Surrogate-model predictions

Compound, Theory, Remark, Result
Ti₆Ge₅ (110) grown on GaP (110), ML-predicted r²SCAN+rVV10, this method failed a lab check: work of separation, ideal work of separation (W_sep) 2.2 J m⁻²
Zr (0001)/TaN-terminated TaN (0001) (ε-TaN type) interface, ML-predicted r²SCAN+rVV10, "this method has passed no lab check, and failed one on pairs that react", separation work 5.18 J m⁻²
SrZnF₄ (001) grown on KZnF₃ (100), ML-predicted r²SCAN+rVV10, -, ideal work of separation (W_sep) 0.73 J m⁻²
Mo₂N (001) grown on TaRu (101), ML-predicted r²SCAN+rVV10, -, ideal work of separation (W_sep) 4.56 J m⁻²
Pnma Ca3SiO(100) on P42/mnm MnF2(100), ML-predicted r²SCAN+rVV10, -, ideal work of separation (W_sep) 1.69 J m⁻²
V₃B₂ (201) grown on Ta₂Se (001), ML-predicted r²SCAN+rVV10, -, ideal work of separation (W_sep) 1.28 J m⁻²
NbAs (103) grown on Ti₃AlN (110), ML-predicted r²SCAN+rVV10, -, ideal work of separation (W_sep) 3.68 J m⁻²
La (001)/Nb-terminated 211 MAX-type Nb₂AlC (0001) interface, ML-predicted r²SCAN+rVV10, "this method has passed no lab check, and failed one on pairs that react", separation work 2.89 J m⁻²
ZrRh₃ (111) grown on VIr₃ (111), ML-predicted r²SCAN+rVV10, -, ideal work of separation (W_sep) 5.9 J m⁻²
TiSi (001) grown on Ho (0001), ML-predicted r²SCAN+rVV10, -, ideal work of separation (W_sep) 3.13 J m⁻²
YNi₂ (111) grown on Zr₃AlN (001), ML-predicted r²SCAN+rVV10, -, ideal work of separation (W_sep) 2.79 J m⁻²
Au (100) grown on LaZn₅ (10-10), ML-predicted r²SCAN+rVV10, -, ideal work of separation (W_sep) 2.9 J m⁻²
TiAlN₂ (110) [rock salt (100)] grown on LaAsTe (100), ML-predicted r²SCAN+rVV10, this method failed a lab check: work of separation, ideal work of separation (W_sep) 0.63 J m⁻²
InTe (111) grown on Cu (110), ML-predicted r²SCAN+rVV10, -, ideal work of separation (W_sep) 1.66 J m⁻²
ScSb (100) grown on cubic TaN (100), ML-predicted r²SCAN+rVV10, -, ideal work of separation (W_sep) 1.34 J m⁻²
Cu (001)/TaN-terminated TaN (10−11) (tungsten carbide type) interface, ML-predicted r²SCAN+rVV10, "this method has passed no lab check, and failed one on pairs that react", separation work 2.83 J m⁻²
Cu (110) grown on NbC (100), ML-predicted r²SCAN+rVV10, -, ideal work of separation (W_sep) 2.24 J m⁻²
Ge₂Sb₂Te₅ (0001) grown on GaS (0001), ML-predicted r²SCAN+rVV10, -, ideal work of separation (W_sep) 0.22 J m⁻²
Pm-3m RbGeI3(100) on R-3m LaCuO2(01-12), ML-predicted r²SCAN+rVV10, -, ideal work of separation (W_sep) 0.43 J m⁻²
SiSe₂ (010) grown on ZnFe₂O₄ (100), ML-predicted r²SCAN+rVV10, -, ideal work of separation (W_sep) 0.76 J m⁻²
ThP (100) grown on Sr₄As₂O (001), ML-predicted r²SCAN+rVV10, this method failed a lab check: work of separation, ideal work of separation (W_sep) 0.72 J m⁻²
R-3m HgIn(11-20) on F-43m GaAs(100), ML-predicted r²SCAN+rVV10, this method failed a lab check: work of separation, ideal work of separation (W_sep) 1.27 J m⁻²
ZnPdF₆ (0001) grown on ZnSnF₆ (01-12), ML-predicted r²SCAN+rVV10, -, ideal work of separation (W_sep) 0.21 J m⁻²
Ni₃N (0001) grown on ZrGe (001), ML-predicted r²SCAN+rVV10, -, ideal work of separation (W_sep) 3.43 J m⁻²